Estimates for ideal, clean interfaces

crystal & theory & remark & work of separation [J/m²] \\
\hline
film of orthorhombic VB(010) on hexagonal PtSn(101̄1) & surrogate r2SCAN+rVV10 & - & 4 \\
Fm-3m InTe(100) on I-42m Ag2ZnSnS4(001) & surrogate r2SCAN+rVV10 & this method failed a lab check: work of separation & 0.56 \\